Machine-learning estimates for possibly hypothetical materials (not calculations).

ML-DFT (r2SCAN) predicts that La₄Y₂Mg₃Sn₁₄ [No. 229] has a rms Fermi velocity of 4.75 ×10⁵ m/s.
ML-DFT (r2SCAN) gives Ni₆CuSn [No. 12] a rms Fermi velocity of 3.14 ×10⁵ m/s.
ML-DFT (r2SCAN) gives Zr₂MgZn₆ [No. 191] a rms Fermi velocity of 4.90 ×10⁵ m/s.
ML-DFT (r2SCAN) predicts that RuRh₆Zn₅ [No. 71] has a rms Fermi velocity of 3.50 ×10⁵ m/s.
ML-DFT (r2SCAN) gives BaAu2F11 [Ibam] a rms Fermi velocity of 0.680 ×10⁵ m/s.
ML-DFT (r2SCAN) predicts that NiRu₂Zn [No. 225] has a rms Fermi velocity of 3.79 ×10⁵ m/s.
ML-r2SCAN+rVV10 predicts that Ga₂Co₆TcGe₃ [No. 160] has a rms Fermi velocity of 3.48 ×10⁵ m/s.
ML-DFT (r2SCAN) predicts that Sr₂Pt₄Al₃Ge [No. 115] has a rms Fermi velocity of 5.73 ×10⁵ m/s.
ML-DFT (r2SCAN) predicts that Mg6Fe2CoH18 [Fm-3m] has a rms Fermi velocity of 2.06 ×10⁵ m/s.
ML-DFT (r2SCAN) predicts that Ti₄PdAg₂Ni [No. 2] has a rms Fermi velocity of 2.99 ×10⁵ m/s.
ML-DFT (r2SCAN) gives ScTiRh₂ [No. 123] a rms Fermi velocity of 4.12 ×10⁵ m/s.
ML-DFT (r2SCAN) gives In₂Mg₃Co₂ [No. 65] a rms Fermi velocity of 5.44 ×10⁵ m/s.